Every entry in this file is a machine-learned estimate of what the listed functional would return, not a calculated or measured result. Some random noise has been added.

Question: For gallium substituting for Si at the interface between Sr and SiGe(001) (remark: an idealized interface), what is the segregation energy (final minus initial energy as the dopant leaves the semiconductor interior for the best interface site) in ML-predicted r2SCAN? Answer: -0.6 eV.
This section concerns a film of Pd(001) on RuO2(110) (rutile type) with 1.3e15 fluorine atoms per square centimetre at the interface (remark: this method has passed no lab check, and failed one on pairs that react), whose work of separation (relaxed separated slabs minus the joined interface, per unit area, with the impurity on its preferred side) in ML-predicted r²SCAN+rVV10 is 1.3 J/m².
When one titanium atom in an interstitial position at the junction of Ru (hcp) and Ge(001) (remark: an idealized interface) is treated with ML-predicted r2SCAN, the interface segregation energy is about -2.2 eV.
Applied to N_i–C_Si in zincblende SiGe (F-43m, an ordered alloy), ML-predicted HSE06 gives the binding energy (positive if they attract) (between neutral defects) as 0.47 eV.
With exchange and correlation described by ML-predicted r2SCAN, the dopant segregation energy (positive if the dopant prefers the semiconductor interior to every interface site) for an interstitial carbon atom where Pd5B2 meets Si(111) (remark: an idealized interface) is -1.6 eV.
The entry for Cr on Ge's site next to Se on Si's site in zinc-blende SiGe (F-43m, an ordered alloy) records the ML-predicted HSE06 binding energy E_b (energy released on pairing) for neutral defects as about 1.94 eV.
The interstitial detachment energy (cost of moving the added interstitial far from the cluster, all species neutral) for the defect in diamond cubic Si (Fd-3m) made by adding interstitial boron to a complex of one vacancy and four Mg on adjoining lattice sites, according to ML-predicted HSE06, is 3.82 eV.
Our ML-predicted HSE06 estimate of the E_bind (neutral defects, isolated defects minus complex) for Pd_Ge-Nb_i in germanium is 2.22 eV.
Question: For the C_i defect attached to a vacant site bordered by two Be in substitutional positions in diamond-cubic Ge (Fd-3m) (remark: all defects neutral), what is the binding energy of the added interstitial in ML-predicted HSE06? Answer: 4.8 eV.
The ML-predicted r²SCAN+rVV10 relaxed separation energy per unit area for RuAl(110) on SrHfO3(001) (orthorhombic perovskite type) with 3/4 ML of titanium between them (remark: this method failed a lab check: a work of adhesion's change between two substrates) is 2.22 J/m².
